| formula | symmetry | theory | result |
|---|---|---|---|
| Au5In4 | C2/m, #12 | ML-DFT (r2SCAN) | elastic stiffness constant C13 69 GPa |
| Rb2YUSe4 | P2/m, #10 | ML-r2SCAN+rVV10 | heat of formation with spin-orbit effects included -1.82 eV atom⁻¹ |